* a-In0.56Sn0.19Al0.16Ge0.09O1.64: ML-r2SCAN+rVV10 (remark: a learned potential made the glass) formation energy E_f -1.99 eV/atom
* Ni9Se8 in Fm-3m, cubic, neutral vacancy on the Ni sublattice, Ni-rich regime: ML-r²SCAN formation enthalpy 0.51 eV